Output of a DFT surrogate for real and hypothetical materials (not calculations):

When the β-(Al0.625Ga0.375)2O3/β-Al0.25In0.25Ga1.5O3 interface, (001) orientation, at the in-plane lattice constant of β-Ga2O3 is calculated with an ML model of a dielectric-dependent hybrid + spin-orbit coupling (remark: this method failed a lab check), the valence band offset of β-Al1.25Ga0.75O3 with respect to β-Al0.25In0.25Ga1.5O3 is -0.20 eV.
We ran an ML model of a dielectric-dependent hybrid + spin-orbit coupling on the CaZrO3/YLuO3 interface, (001) orientation, at the in-plane lattice constant of SrTiO3 (remark: this method failed a lab check) and found that its valence band offset of CaZrO3 with respect to YLuO3 is -0.98 eV.
We ran an ML model of a dielectric-dependent hybrid + spin-orbit coupling on PbSnO3/CaTiO3 on SrTiO3(001) (remark: this method failed a lab check) and found that its valence band offset of PbSnO3 with respect to CaTiO3 is 0.57 eV.
We ran an ML model of a dielectric-dependent hybrid + spin-orbit coupling on the CaSn0.5Ge0.5O3/PbTiO3 interface, (001) orientation, at the in-plane lattice constant of SrTiO3 (remark: this method failed a lab check) and found that its valence band offset of CaSn0.5Ge0.5O3 with respect to PbTiO3 is -1.82 eV.
We ran an ML model of a dielectric-dependent hybrid + spin-orbit coupling on the β-Al0.25In0.25Ga1.5O3/β-(Al0.625Ga0.375)2O3 interface, (010) orientation, at the in-plane lattice constant of β-Al0.75In0.5Ga0.75O3 (remark: this method failed a lab check) and found that its valence band offset of β-Al0.25In0.25Ga1.5O3 with respect to β-Al1.25Ga0.75O3 is 0.08 eV.
When LaAl0.25Lu0.75O3/KTaO3 on K0.5Ag0.5TaO3(001) is calculated with an ML model of a dielectric-dependent hybrid + spin-orbit coupling (remark: this method failed a lab check), the valence band offset of LaAl0.25Lu0.75O3 with respect to KTaO3 is 0.54 eV.
We ran an ML model of a dielectric-dependent hybrid + spin-orbit coupling on the NaSbO3/KTaO3 interface, (001) orientation, at the in-plane lattice constant of La0.5Y0.5ScO3 (remark: this method failed a lab check) and found that its valence band offset of NaSbO3 with respect to KTaO3 is -0.39 eV.
When SrTiO3/YScO3 on YInO3(001) is calculated with an ML model of a dielectric-dependent hybrid + spin-orbit coupling (remark: this method failed a lab check), the valence band offset of SrTiO3 with respect to YScO3 is 0.35 eV.
We ran an ML model of a dielectric-dependent hybrid + spin-orbit coupling on the K0.5Ag0.5TaO3/KNbO3 interface, (001) orientation, at the in-plane lattice constant of BiGaO3 (remark: this method failed a lab check) and found that its valence band offset of K0.5Ag0.5TaO3 with respect to KNbO3 is 0.32 eV.
When the PbZr0.5Sn0.5O3/LaScO3 interface, (001) orientation, at the in-plane lattice constant of KNb0.75Sb0.25O3 is calculated with an ML model of a dielectric-dependent hybrid + spin-orbit coupling (remark: this method failed a lab check), the valence band offset of PbZr0.5Sn0.5O3 with respect to LaScO3 is 0.59 eV.
When the Ba0.5Pb0.5TiO3/NaNbO3 interface, (001) orientation, at the in-plane lattice constant of Ba0.5Pb0.5Zr0.5Ge0.5O3 is calculated with an ML model of a dielectric-dependent hybrid + spin-orbit coupling (remark: this method failed a lab check), the valence band offset of Ba0.5Pb0.5TiO3 with respect to NaNbO3 is 0.62 eV.
We ran an ML model of a dielectric-dependent hybrid + spin-orbit coupling on the β-(Al0.375Ga0.625)2O3/β-Al0.25In0.5Ga1.25O3 interface, (−201) orientation, at the in-plane lattice constant of β-Al0.5Ga1.5O3 (remark: this method failed a lab check) and found that its valence band offset of β-Al0.75Ga1.25O3 with respect to β-Al0.25In0.5Ga1.25O3 is -0.52 eV.
When the LaLuO3/SrSnO3 interface, (001) orientation, at the in-plane lattice constant of SrHf0.75Ti0.25O3 is calculated with an ML model of a dielectric-dependent hybrid + spin-orbit coupling (remark: this method failed a lab check), the valence band offset of LaLuO3 with respect to SrSnO3 is 1.12 eV.
When the β-(Al0.375Ga0.625)2O3/β-(Al0.625Ga0.375)2O3 interface, (001) orientation, at the in-plane lattice constant of β-Ga2O3 is calculated with an ML model of a dielectric-dependent hybrid + spin-orbit coupling (remark: this method failed a lab check), the valence band offset of β-Al0.75Ga1.25O3 with respect to β-Al1.25Ga0.75O3 is 0.14 eV.
We ran an ML model of a dielectric-dependent hybrid + spin-orbit coupling on β-Al1.5Ga0.5O3/β-Ga2O3 on β-Ga2O3(001) (remark: this method failed a lab check) and found that its valence band offset of β-Al1.5Ga0.5O3 with respect to β-Ga2O3 is -0.26 eV.
When the PbSnO3/CaSn0.75Ge0.25O3 interface, (001) orientation, at the in-plane lattice constant of SrTiO3 is calculated with an ML model of a dielectric-dependent hybrid + spin-orbit coupling (remark: this method failed a lab check), the valence band offset of PbSnO3 with respect to CaSn0.75Ge0.25O3 is 1.22 eV.
When β-Al1.5In0.25Ga0.25O3/β-AlGaO3 on β-AlIn0.5Ga0.5O3(001) is calculated with an ML model of a dielectric-dependent hybrid + spin-orbit coupling (remark: this method failed a lab check), the valence band offset of β-Al1.5In0.25Ga0.25O3 with respect to β-AlGaO3 is -0.19 eV.
We ran an ML model of a dielectric-dependent hybrid + spin-orbit coupling on the Ba0.5Pb0.5Hf0.5Ti0.5O3/LaScO3 interface, (001) orientation, at the in-plane lattice constant of LaInO3 (remark: this method failed a lab check) and found that its valence band offset of Ba0.5Pb0.5Hf0.5Ti0.5O3 with respect to LaScO3 is 0.51 eV.
We ran an ML model of a dielectric-dependent hybrid + spin-orbit coupling on the β-Al0.25In0.5Ga1.25O3/β-AlGaO3 interface, (001) orientation, at the in-plane lattice constant of β-Al1.25In0.25Ga0.5O3 (remark: this method failed a lab check) and found that its valence band offset of β-Al0.25In0.5Ga1.25O3 with respect to β-AlGaO3 is 0.36 eV.
When the Ba0.5Ca0.5ZrO3/La0.5Bi0.5In0.5Y0.5O3 interface, (001) orientation, at the in-plane lattice constant of LaScO3 is calculated with an ML model of a dielectric-dependent hybrid + spin-orbit coupling (remark: this method failed a lab check), the valence band offset of Ba0.5Ca0.5ZrO3 with respect to La0.5Bi0.5In0.5Y0.5O3 is -1.29 eV.
We ran an ML model of a dielectric-dependent hybrid + spin-orbit coupling on the KNbO3/AgTaO3 interface, (001) orientation, at the in-plane lattice constant of KTaO3 (remark: this method failed a lab check) and found that its valence band offset of KNbO3 with respect to AgTaO3 is -0.43 eV.
When the Ca0.5Pb0.5ZrO3/PbTiO3 interface, (001) orientation, at the in-plane lattice constant of Sr0.5Ca0.5Zr0.75Ti0.25O3 is calculated with an ML model of a dielectric-dependent hybrid + spin-orbit coupling (remark: this method failed a lab check), the valence band offset of Ca0.5Pb0.5ZrO3 with respect to PbTiO3 is -0.06 eV.
When the β-Al0.5In0.5GaO3/β-(Al0.25Ga0.75)2O3 interface, (001) orientation, at the in-plane lattice constant of β-Al0.75Ga1.25O3 is calculated with an ML model of a dielectric-dependent hybrid + spin-orbit coupling (remark: this method failed a lab check), the valence band offset of β-Al0.5In0.5GaO3 with respect to β-Al0.5Ga1.5O3 is 0.29 eV.
We ran an ML model of a dielectric-dependent hybrid + spin-orbit coupling on the SrSn0.75Ti0.25O3/CaSnO3 interface, (001) orientation, at the in-plane lattice constant of La0.5Y0.5Ga0.75In0.25O3 (remark: this method failed a lab check) and found that its valence band offset of SrSn0.75Ti0.25O3 with respect to CaSnO3 is 0.31 eV.
We ran an ML model of a dielectric-dependent hybrid + spin-orbit coupling on β-Al0.5Ga1.5O3/β-AlIn0.5Ga0.5O3 on β-Ga2O3(−201) (remark: this method failed a lab check) and found that its valence band offset of β-Al0.5Ga1.5O3 with respect to β-AlIn0.5Ga0.5O3 is -0.26 eV.
We ran an ML model of a dielectric-dependent hybrid + spin-orbit coupling on the PbHfO3/LaAlO3 interface, (001) orientation, at the in-plane lattice constant of NdGaO3 (remark: this method failed a lab check) and found that its valence band offset of PbHfO3 with respect to LaAlO3 is 0.97 eV.
We ran an ML model of a dielectric-dependent hybrid + spin-orbit coupling on the Ba0.5Pb0.5TiO3/CaZrO3 interface, (001) orientation, at the in-plane lattice constant of SrTiO3 (remark: this method failed a lab check) and found that its valence band offset of Ba0.5Pb0.5TiO3 with respect to CaZrO3 is 1.40 eV.
We ran an ML model of a dielectric-dependent hybrid + spin-orbit coupling on the Ca0.5Pb0.5SnO3/AgNbO3 interface, (001) orientation, at the in-plane lattice constant of LaScO3 (remark: this method failed a lab check) and found that its valence band offset of Ca0.5Pb0.5SnO3 with respect to AgNbO3 is -0.13 eV.
We ran an ML model of a dielectric-dependent hybrid + spin-orbit coupling on the SrSnO3/SrTi0.25Ge0.75O3 interface, (001) orientation, at the in-plane lattice constant of KNb0.75Sb0.25O3 (remark: this method failed a lab check) and found that its valence band offset of SrSnO3 with respect to SrTi0.25Ge0.75O3 is -0.96 eV.
When the Sr0.5Ca0.5SnO3/Ba0.5Sr0.5Sn0.75Ge0.25O3 interface, (001) orientation, at the in-plane lattice constant of SrTiO3 is calculated with an ML model of a dielectric-dependent hybrid + spin-orbit coupling (remark: this method failed a lab check), the valence band offset of Sr0.5Ca0.5SnO3 with respect to Ba0.5Sr0.5Sn0.75Ge0.25O3 is -0.29 eV.
When the Y0.5Bi0.5ScO3/LaAl0.25Sc0.75O3 interface, (001) orientation, at the in-plane lattice constant of PrScO3 is calculated with an ML model of a dielectric-dependent hybrid + spin-orbit coupling (remark: this method failed a lab check), the valence band offset of Y0.5Bi0.5ScO3 with respect to LaAl0.25Sc0.75O3 is 0.85 eV.
We ran an ML model of a dielectric-dependent hybrid + spin-orbit coupling on the Ba0.5Ca0.5Zr0.25Sn0.75O3/KNb0.25Sb0.75O3 interface, (001) orientation, at the in-plane lattice constant of AgTaO3 (remark: this method failed a lab check) and found that its valence band offset of Ba0.5Ca0.5Zr0.25Sn0.75O3 with respect to KNb0.25Sb0.75O3 is -0.03 eV.